These calculated values have been blurred a little, so none is exact

## β-Ga2O3, C on O's site next to Zr on Ga's site
approximate HSE06 results
remark: C_O–Zr_Ga(+5) has rearranged away from the named sites; C_O–Zr_Ga(+5) may not be converged; C_O–Zr_Ga(+4) has rearranged away from the named sites; C_O–Zr_Ga(+4) may not be converged
+5/+4 thermodynamic level below the CBM: 2.22 eV

## silicon, Sn replacing a Si atom beside Ga substituting for Si
approximate HSE06 results
distance of the 0/-1 level below the conduction band: 0.95 eV